Q: What does ML-r2SCAN+rVV10 give for amorphous Al68Ir32 oxide (remark: a learned potential made the glass)?
A: The Young's modulus is 135 GPa.

Task: estimate the ML-r2SCAN+rVV10 with HSE06 band edges result for Pm-3m TbMg(111) on P42/mnm SnO2(101), fit 2 (remark: this method failed a lab check; 4f levels left out).
Answer: n-type SBH -0.59 eV

Q: What does ML-r²SCAN give for a crystalline Nb3VN4/amorphous Al2O3 gate stack, with 7 O/nm² at the interface (remark: a learned potential made the glass; this method failed a lab check)?
A: The effective metal work function is 5.84 eV.

Q: What does ML-r2SCAN+rVV10 give for the (001) surface of Cs3AsTe3 (P21/m)?
A: The ionization potential is 3.58 eV.

Task: estimate the ML-HSE06 result for the (100) surface of MgSn2O3 (Pnma) (from the bulk band edges).
Answer: ionization potential 4.76 eV

Task: estimate the ML-r²SCAN result for Y3Te4 (#65).
Answer: bulk modulus K 46.0 GPa

Q: What does ML-r²SCAN give for the (110) surface of LaCo4Rh (Cmmm)?
A: The E_vac − E_F is 2.92 eV.

Q: What does ML-r²SCAN give for BaPtZn (Pnma)?
A: The formation enthalpy is -0.69 eV atom⁻¹.

Task: estimate the ML-r2SCAN+rVV10 result for amorphous ZnSnWOx (Zn:Sn:W = 65:26:9) (remark: a learned potential made the glass).
Answer: ΔE_form -1.73 eV atom⁻¹

Task: estimate the ML-r2SCAN with HSE06 band edges result for Se vacancy in Mg3TeSe2 (Cc) (in the growth that favours it most) (remark: further charges may be stable).
Answer: midgap formation energy 1.58 eV

Q: What does ML-r²SCAN give for K2NaLiMo6Se8 (#119)?
A: The electron band mass is 1.67 m_e.

Task: estimate the ML-r²SCAN result for Zr5Pd4Zn (#123).
Answer: plasma energy 4.50 eV